Machine-learning estimates, not calculations

SiC, interstitial Ta carrying total charge +2, 4H
functional: ML-estimated HSE06
migration enthalpy: 2.21 eV

HfO2 [P21/c], interstitial nickel diffusion, monoclinic, charge +1
functional: ML-estimated r2SCAN
kinetic barrier to long-range diffusion: 2.64 eV

diamond cubic Si, Mg on Si's site next to interstitial Cu
functional: surrogate HSE06
remark: shallow levels aren't counted
thermodynamic 0/-1 level above the valence band: 0.42 eV

rhombohedral LaAlO3, Li atom at an interstitial site beside substitutional Cl on the O sublattice
functional: ML-HSE06
energy released by the reaction Cl_O(+1) + Li_i(+1) → Cl_O–Li_i(+2): 0.04 eV

HfZrO4 [Pc], interstitial O next to P substituting for O, an ordered alloy
functional: ML-predicted HSE06
binding energy at E_F = the host's own trapped hole's level: 0.38 eV

wurtzite BeO, Fe in place of one Be atom next to a Na atom occupying a Be site
functional: ML-HSE06
remark: shallow levels aren't counted
location of ε(+2/+1) above the valence band edge: 0.05 eV

zinc-blende GaAs [F-43m], Be on Ga's site next to Li on Ga's site
functional: surrogate HSE06
Fermi-level-dependent binding energy at mid-gap: -0.57 eV

monoclinic ZrO2 [P21/c], nearest-neighbour configuration of the Cd_Zr substitutional defect and N occupying one O site
functional: estimated HSE06
remark: shallow levels aren't counted
transition level above valence band (+2/+1): 1.99 eV

α-Al2O3 [R-3c], strontium replacing an aluminum atom next to substitutional titanium on the aluminum sublattice
functional: surrogate HSE06
remark: shallow levels aren't counted
transition level above valence band (+2/+1): 0.48 eV

wurtzite GaN, interstitial Mn with one Be atom in place of a host Ga atom as its nearest neighbour
functional: ML-HSE06
energy lowering upon pairing, Be_Ga(-1) + Mn_i(+2) → Be_Ga–Mn_i(+1): 2.06 eV

β-Ga2O3, nearest-neighbor pair of a Zn_Ga substitution and an In_Ga substitution
functional: ML-predicted HSE06
remark: shallow levels aren't counted
ε(0/-1) above the valence band maximum: 0.98 eV

bulk 2H-MoS2, Mg_Mo-V_S pair
functional: ML-estimated HSE06
reaction energy gain for Mg_Mo(-1) + v_S(0) → Mg_Mo–v_S(-1): 1.24 eV